Tl3Y2SbSe6 in C2/m by ML-r2SCAN+rVV10 => m_e* 0.253 mₑ
Ce2NpS5 in Pnma by ML-r²SCAN => formation enthalpy -2.27 eV per atom
LaMn2P4 in I4/mmm by ML-r²SCAN => formation enthalpy -0.74 eV per atom
Sn (tin) in I41/amd, dilute Ga dopant by ML-r²SCAN => ΔH_sol (elemental solute reference) 0.26 eV
Ca7InCuPdRh2 in P3m1 by ML-r²SCAN => Drude plasma energy ħΩ_p 2.58 eV
CeMnSi in P4/nmm by ML-r²SCAN => estimated E_g 0.00 eV
W2HgSnS4 in Pmn21 by ML-GW (G0W0@r2SCAN) => estimated E_g 0.83 eV
Ni4AlCrTi9O25 in P21 by ML-r2SCAN+U, with HSE06's ε∞ => total (electronic + ionic) dielectric constant 21.6
GaS in R-3m, F on S's site, in the growth that favours it most by ML-r2SCAN+rVV10 with HSE06 band edges (remark: further charges may be stable) => defect formation enthalpy with the Fermi energy at midgap 1.63 eV
In0.5625Ga0.4375P/In0.1875Al0.8125As0.5Sb0.5 on InP(001) by ML-HSE06 + spin-orbit coupling (remark: this method failed a lab check) => ΔE_v (In0.5625Ga0.4375P relative to In0.1875Al0.8125As0.5Sb0.5) -0.40 eV
Cd9As3I2Cl4F3 in Cm by ML-HSE06 => estimated E_g 1.76 eV
Ca2ZrSi8O20 in I422, Co_Zr by ML-DD-RSH-CAM (remark: further charges may be stable) => (0/1−) charge transition level above the VBM 3.06 eV
InSi3SnSbS2Br2 in P21/m by ML-HSE06 => estimated E_g 1.31 eV
GaP(001) contacted by Pt2Te3 by ML-r2SCAN with HSE06 band edges (remark: this method failed a lab check) => E_c − E_F at the interface 1.40 eV
La2Bi2Pd2S4OF7 in P63mc by ML-r²SCAN => Drude plasma energy ħΩ_p 1.71 eV
non-crystalline 69.3SiO2–21.6B2O3–9.2Al2O3 (mol%) by ML-r²SCAN (remark: a learned potential made the glass) => zero-frequency dielectric constant 3.97
Cu14Si4Ag3Pt9(010) surface in P-1 by ML-r²SCAN => γ_surf 1.44 J m-2
Cd2Sn7Te10(10-11) surface in P-3m1 by ML-r²SCAN => γ_surf 0.22 J m-2
Na2CuH4Au in R-3m by ML-r²SCAN => total (electronic + ionic) dielectric constant 10.0
Mg2CoGe in P63/mmc, (0001) surface by an ML model of the study of adsorption in HSE06 (starting from r2SCAN's structures) => HSE06 adsorption energy of Cl -2.17 eV
Sr0.5Ba0.5ZrO3/Ca0.5Pb0.5Sn0.5Ti0.5O3 heterostructure (substrate: LaAl0.25Sc0.75O3(001)) by an ML model of a dielectric-dependent hybrid + spin-orbit coupling (remark: this method failed a lab check) => ΔE_v (Ba0.5Sr0.5ZrO3 relative to Ca0.5Pb0.5Sn0.5Ti0.5O3) -1.49 eV
film of monoclinic MoO2(10-1) on cubic Mg3P2(110) by ML-r2SCAN+rVV10 with HSE06 band edges (remark: this method failed a lab check) => E_c − E_F at the interface 1.16 eV
Be3B8O6N6 in Pmm2 by ML-r²SCAN => formation enthalpy -2.01 eV per atom
Li3AgO2 in Pnnm by ML-HSE06 => estimated E_g 3.28 eV